# Approximate values from a learned model for materials that may not exist

[ML-r2SCAN meta-GGA] Sr2CuO2Br [R-3m], at 300 K: isochoric heat capacity per unit volume = 1.63 MJ/(m³ K)